Estimates for ideal, clean interfaces

Ti6O (0001) [P-31c]/KHgF3 (110) [Pm-3m] by estimated r²SCAN+rVV10 (remark: this method failed a lab check: work of separation) -> work of separation 4.82 J/m²
P63/mmc NiSb(10-11) on Fd-3m CoCr2O4(100) by estimated r²SCAN+rVV10 (remark: this method failed a lab check: work of separation) -> work of separation 1.83 J/m²
SrGa4O7 (001) [C2/c]/PbTe (110) [Fm-3m] by estimated r²SCAN+rVV10 -> work of separation 0.94 J/m²
Al (100) [Fm-3m]/Ge4As2Te7 (0001) [R-3m] by estimated r²SCAN+rVV10 (remark: this method failed a lab check: work of separation) -> work of separation 0.65 J/m²
Fm-3m Cu(111) on P4mm BaTiO3(110) by estimated r²SCAN+rVV10 (remark: this method failed a lab check: work of separation) -> work of separation 1.02 J/m²
YSi2 (10-10) [P6/mmm]/CuBSe2 (110) [I-42d] by estimated r²SCAN+rVV10 (remark: this method failed a lab check: work of separation) -> work of separation 0.54 J/m²
P63/mmc Dy(0001) on Cmcm ZrSi(010) by estimated r²SCAN+rVV10 -> work of separation 2.78 J/m²
TlBiS2 (01-12) [R-3m]/Si (111) [Fd-3m] by estimated r²SCAN+rVV10 -> work of separation 1.61 J/m²
Os (10-11) [P63/mmc]/TiGe2 (001) [Fddd] by estimated r²SCAN+rVV10 -> work of separation 5.15 J/m²
MgPd (100) [Pm-3m]/Ti3InN (100) [Pm-3m] by estimated r²SCAN+rVV10 -> work of separation 3.14 J/m²
P-6m2 WC(10-10) on Pnma ThS2(100) by estimated r²SCAN+rVV10 (remark: this method failed a lab check: work of separation) -> work of separation 0.95 J/m²
Immm V3B4(110) on Cmcm YGe(010) by estimated r²SCAN+rVV10 -> work of separation 3 J/m²
LaSe (100) [Fm-3m]/Y2C (0001) [R-3m] by estimated r²SCAN+rVV10 -> work of separation 1.2 J/m²
Ta2B (001) [I4/mcm]/RbN3 (112) [I4/mcm] by estimated r²SCAN+rVV10 (remark: this method failed a lab check: work of separation) -> work of separation 0.72 J/m²
I-43d Cu15Si4(100) on I41md TaAs(001) by estimated r²SCAN+rVV10 -> work of separation 4 J/m²
Mo (110) [Im-3m]/AlO2H (100) [Pnma] by estimated r²SCAN+rVV10 (remark: this method failed a lab check: work of separation) -> work of separation 0.74 J/m²
Fm-3m PtSn2(111) on Fm-3m NaF(100) by estimated r²SCAN+rVV10 (remark: this method failed a lab check: work of separation) -> work of separation 0.26 J/m²
CuAlS2 (101) [I-42d]/BaSnF6 (11-20) [R-3] by estimated r²SCAN+rVV10 -> work of separation 0.89 J/m²
ZnS (111)B [F-43m]/SnSb2Te4 (0001) [R-3m] by estimated r²SCAN+rVV10 -> work of separation 0.34 J/m²
I4/mcm TiSb2(112) on P63/mmc LiO(0001) by estimated r²SCAN+rVV10 (remark: this method failed a lab check: work of separation) -> work of separation 1.66 J/m²
P63/mmc Ta2AlC(0001) on P6/mmm TiB2(10-11) by estimated r²SCAN+rVV10 -> work of separation 4.99 J/m²
P213 RhSi(110) on P63/mmc Dy(10-10) by estimated r²SCAN+rVV10 -> work of separation 3.37 J/m²
Au (111) [Fm-3m]/PrMg (100) [Pm-3m] by estimated r²SCAN+rVV10 -> work of separation 2.9 J/m²
Cu (100) [Fm-3m]/NiGe (101) [Pnma] by estimated r²SCAN+rVV10 -> work of separation 3 J/m²
CdSe (10-10) [P63mc]/Ba3V2O8 (01-15) [R-3m] by estimated r²SCAN+rVV10 -> work of separation 0.55 J/m²
Fe (100) [Im-3m]/YPtSb (100) [F-43m] by estimated r²SCAN+rVV10 (remark: this method failed a lab check: work of separation) -> work of separation 2.13 J/m²
Co2Al9 (001) [P21/c]/Ni3P (110) [I-4] by estimated r²SCAN+rVV10 -> work of separation 3.11 J/m²
PdGa (111) [P213]/YB4 (100) [P4/mbm] by estimated r²SCAN+rVV10 -> work of separation 2.94 J/m²
Ti2Se (100) [Pnnm]/V3Ge (110) [Pm-3n] by estimated r²SCAN+rVV10 -> work of separation 4.07 J/m²
Si (100) [Fd-3m]/Sr2In2O5 (100) [Ima2] by estimated r²SCAN+rVV10 -> work of separation 3.05 J/m²
La (0001) [P63/mmc]/TbHg (110) [Pm-3m] by estimated r²SCAN+rVV10 -> work of separation 2.1 J/m²
NiAl (110) [Pm-3m]/TaRu (111) [P4/mmm] by estimated r²SCAN+rVV10 -> work of separation 4.19 J/m²